Estimates for ideal, clean interfaces

{"compound": "Fm-3m PtSn2(111) on I4/mcm TlInSe2(100)", "method": "ML-predicted r2SCAN+rVV10", "remark": "this method failed a lab check: work of separation", "work of interfacial separation [J m-2]": 0.4}
{"compound": "hexagonal Tm(0001) on hexagonal Ti(0001)", "method": "ML-predicted r2SCAN+rVV10", "work of interfacial separation [J m-2]": 3.2}
{"compound": "cubic LuRh2(110) on trigonal Rb2PtC2(10-10)", "method": "ML-predicted r2SCAN+rVV10", "remark": "this method failed a lab check: work of separation", "work of interfacial separation [J m-2]": 0.8}
{"compound": "Al-terminated γ-LiAlO2-structured LiAlO2(101)–Sr(001) interface", "method": "ML-predicted r2SCAN+rVV10", "remark": "this method failed a lab check: a work of adhesion's change between two substrates", "work of separation (WoS) [J m-2]": 1.6}
{"compound": "Fm-3m Na2Te(110) on R-3m RbYS2(10-14)", "method": "ML-predicted r2SCAN+rVV10", "work of interfacial separation [J m-2]": 0.3}
{"compound": "orthorhombic BaTiO3(100) on cubic CsCl(100)", "method": "ML-predicted r2SCAN+rVV10", "work of interfacial separation [J m-2]": 0.6}
{"compound": "rhombohedral Y2C(10-14) on fcc Ni(100)", "method": "ML-predicted r2SCAN+rVV10", "work of interfacial separation [J m-2]": 3.1}
{"compound": "monoclinic MgWO4(110) on orthorhombic BaMgF4(010)", "method": "ML-predicted r2SCAN+rVV10", "work of interfacial separation [J m-2]": 0.7}
{"compound": "tetragonal KInTe2(100) on rhombohedral KSmS2(0001)", "method": "ML-predicted r2SCAN+rVV10", "work of interfacial separation [J m-2]": 0.3}
{"compound": "tetragonal Sn(100) on tetragonal CoPt(100)", "method": "ML-predicted r2SCAN+rVV10", "work of interfacial separation [J m-2]": 3.4}
{"compound": "aluminium diboride-structured YB2(10−11)–Zn(0001) interface", "method": "ML-predicted r2SCAN+rVV10", "remark": "this method has passed no lab check, and failed one on pairs that react", "work of separation (WoS) [J m-2]": 2.1}
{"compound": "CrB-type NiB(110) on cubic NbC(100)", "method": "ML-predicted r2SCAN+rVV10", "work of interfacial separation [J m-2]": 2.4}
{"compound": "fcc Co(111) on α2-Ti3Al(10-10)", "method": "ML-predicted r2SCAN+rVV10", "work of interfacial separation [J m-2]": 4.5}
{"compound": "pseudobrookite-structured Ta3N5(011)–Ni(001) interface", "method": "ML-predicted r2SCAN+rVV10", "remark": "this method failed its lab check", "work of separation (WoS) [J m-2]": 2.4}
{"compound": "orthorhombic CuTe(001) on orthorhombic Ir2Si(001)", "method": "ML-predicted r2SCAN+rVV10", "work of interfacial separation [J m-2]": 1.1}
{"compound": "rhombohedral CrGeTe3(0001) on β-PbF2(111)", "method": "ML-predicted r2SCAN+rVV10", "work of interfacial separation [J m-2]": 0.3}
{"compound": "hexagonal NbSi2(10-11) on α-Pt2Si(101)", "method": "ML-predicted r2SCAN+rVV10", "work of interfacial separation [J m-2]": 3}
{"compound": "orthorhombic perovskite-structured SrSnO3(001)–Hf(0001) interface", "method": "ML-predicted r2SCAN+rVV10", "remark": "this method failed a lab check: a work of adhesion's change between two substrates", "work of separation (WoS) [J m-2]": 4.7}
{"compound": "tetragonal Ca4As2O(001) on rock-salt LiH(100)", "method": "ML-predicted r2SCAN+rVV10", "work of interfacial separation [J m-2]": 0.4}
{"compound": "monoclinic Cu2SnS3(010) on orthorhombic Au2O3(110)", "method": "ML-predicted r2SCAN+rVV10", "work of interfacial separation [J m-2]": 2.1}
{"compound": "orthorhombic Ru2Si(010) on TiO2(101) (I41/amd)", "method": "ML-predicted r2SCAN+rVV10", "remark": "this method failed a lab check: work of separation", "work of interfacial separation [J m-2]": 1.2}
{"compound": "orthorhombic CrB(111) on tetragonal TaTe4(100)", "method": "ML-predicted r2SCAN+rVV10", "work of interfacial separation [J m-2]": 1}
{"compound": "loellingite FeAs2(101) on orthorhombic PbZrO3(001)", "method": "ML-predicted r2SCAN+rVV10", "work of interfacial separation [J m-2]": 1.1}
{"compound": "P63/mmc Ta2GaC(0001) on Fm-3m AgCl(100)", "method": "ML-predicted r2SCAN+rVV10", "remark": "this method failed a lab check: work of separation", "work of interfacial separation [J m-2]": 2.4}